Estimated by a model fitted to DFT

trigonal CaZn₂As₂(10-11)/orthorhombic Cu₂CdGeS₄(010) junction by estimated r2SCAN+rVV10 → work of separation per unit area 0.49 J/m²
tetragonal Mo₅Ge₃(101)/orthorhombic Ge₂ON₂(100) junction by estimated r2SCAN+rVV10 (remark: this method failed a lab check: work of separation) → work of separation per unit area 3.04 J/m²
Fm-3m NiSi2(110) on Cmce P(010) by estimated r2SCAN+rVV10 (remark: this method failed a lab check: work of separation) → work of separation per unit area 0.42 J/m²
cubic TaN(100)/trigonal Nd₂O₂Se(0001) junction by estimated r2SCAN+rVV10 (remark: this method failed a lab check: work of separation) → work of separation per unit area 1.38 J/m²